Predictions of a model fitted to DFT for materials that may not exist (not calculations).

When CaCu2Sb2O4Se2 [I4/mmm] is calculated with ML-r²SCAN+rVV10, the unscreened plasma frequency is 2.54 eV. When Hf2Al5 [P6_3/mmc] is calculated with ML-r2SCAN meta-GGA, the predicted Eg is 0.00 eV. We ran ML-r2SCAN meta-GGA on Ca2NbSbO7 [Ima2] and found that its hole effective mass is 2.12 m₀. We ran ML-r²SCAN+rVV10 on a (103)-oriented surface of NaPb2AcS4 [I4/mmm] and found that its ionization potential is 4.37 eV.